* amorphous Al0.76Sc0.24OxNy (N/(N+O) = 0.32): ML-r²SCAN with HSE06's shift (remark: a learned potential made the glass; this method failed a lab check) predicted Tauc optical gap 4.47 eV
* amorphous Zr66Si34 oxide: ML-r²SCAN+rVV10 (remark: a learned potential made the glass) E 108 GPa